| crystal | symmetry | system | functional | remark | result |
|---|---|---|---|---|---|
| NdRuRh | P63/mmc | - | ML-r2SCAN | - | lowest plasma frequency ωp 2.97 eV |
| junction between In0.3125Ga0.6875P and Ge, pseudomorphic on Si0.75Ge0.25(001) | - | - | ML-HSE06+SOC | - | predicted Eg(second layer) 0.611 eV |
| Hf18ZrFe7Ru5W7 | Cm | - | ML-r2SCAN | - | lowest plasma frequency ωp 1.80 eV |
| Mg2CaSnO4 | P2/m, no. 10 | - | ML-r2SCAN+rVV10 shifted to the HSE06 gap | - | static electronic birefringence 0.139 |
| LaMg6Sr | Amm2 | - | ML-r2SCAN | - | imaginary permittivity ε″ at 633 nm 13.2 |
| Zr2TaLa6 | P6/mmm, no. 191 | - | ML-r2SCAN | - | elastic modulus c33 71 GPa |
| Ag2Ga2O3S | C2 | - | ML-r2SCAN+rVV10 | - | Debye velocity 2.01 km s⁻¹ |
| Tl6Ti2O7 | C2/m, no. 12 | - | ML-r2SCAN | - | predicted volume deformation potential of the band gap aV 3.05 eV |
| ErSc2Ga3Cu2Ag | P63mc | - | ML-r2SCAN | - | cohesive energy 4.03 eV/atom |
| BiO2 | C2/c, no. 15 | (100) face, from the bulk band edges | ML-HSE06 | - | electron affinity 3.80 eV |
| Sr2Zr2Ga10Ir3 | Cmcm, no. 63 | - | ML-r2SCAN | - | lightness (L*) 77.9 |
| Ni3TeO6 | Pnnm | - | ML-r2SCAN | - | highest infrared-active longitudinal optical mode frequency 750 1/cm |
| ZnEu2Cu2O6 | C2/c, no. 15 | - | ML-r2SCAN | - | Poisson ratio 0.333 |
| Sr3La6VBiO16 | P2_1/c, no. 14 | at 300 K | ML-r2SCAN | - | median heat-carrier lifetime 7.5 ps |
| Sr9Zn4Ag2Sn3Au2 | P4/mmm, no. 123 | - | ML-r2SCAN | - | elastic modulus c66 22.4 GPa |
| Li2TbErS4 | R-3m | - | ML-r2SCAN | - | max. phonon frequency 369 1/cm |
| KSr(GaH4)3 | Pna2_1, no. 33 | - | ML-r2SCAN | - | highest infrared-active longitudinal optical mode frequency 2018 1/cm |
| Ca2RhF7 | P2_1/c, no. 14 | (001) face | ML-r2SCAN | - | predicted forbidden gap width at the crystal surface 2.38 eV |
| CuZn(110) on TiB(101) (FeB structure) | - | - | ML-r2SCAN+rVV10 | this method failed a lab check | W_adh (upper limit 2 × metal surface energy) 3.21 J/m² |
| Bi(0001) deposited on YScO3(100) | - | - | ML-r2SCAN+rVV10 | - | interfacial dipole shift 0.14 eV |
| amorphous Zr-Ge-Te (23 at.% Ge and 23 at.% Te, balance Zr) | - | - | ML-r2SCAN+rVV10 | a learned potential made the glass | mean bond distance 2.929 angstrom |
| TiBr3 | C2/c | neutral Br vacancy, Br-rich | ML-r2SCAN+U | - | change in net magnetic moment 1.20 μB |
| BaCa2Te3 | P-3m1 | La on Ca's site, in the growth that favours it most | ML-r2SCAN+rVV10 with HSE06 band edges | further charges may be stable | defect formation energy of the 0 charge state for EF at the valence band edge 0.35 eV |
| Ba4Ta2O9 | P-3c1 | - | ML-DD-r2SCANH with spin-orbit coupling | - | bandgap difference (lowest direct − fundamental, DD-r2SCANH) 0.025 eV |
| BaGeOF2 | C2/m, no. 12 | - | ML-r2SCAN+SOC | - | spin-splitting coefficient αVB 0.0000 eV Å |
| Cs2TbGaSi4O12 | C2, no. 5 | - | ML-r2SCAN | - | density-of-states mass md* for holes 10.8 m_e |
| CaCoSe2F | P4/nmm | - | ML-r2SCAN+rVV10 | - | electronic density of states N(EF) with SO coupling 0.295 per eV per atom |
| K2SO4 | Pnma, no. 62 | - | ML-r2SCAN+rVV10 | - | elastic modulus (E) 51 GPa |
| InGa2Sb3 | Cc, no. 9 | Mg on the Ga site, in the growth that favours it most | ML-r2SCAN+rVV10 with HSE06 band edges | further charges may be stable | defect formation energy of the -1 charge state for EF at the valence band edge 0.66 eV |
| Ba4Sr8Zn3Cu6Sn3 | Pmm2, no. 25 | - | ML-r2SCAN | - | lightness (L*) 76.6 |
| La2Rh5SnSi2 | P4/mbm, no. 127 | - | ML-r2SCAN | - | N(EF) 0.421 per eV per atom |
| Fr2LiRhF6 | Fm-3m, no. 225 | - | ML-r2SCAN | - | gap to the next-higher conduction band 0.10 eV |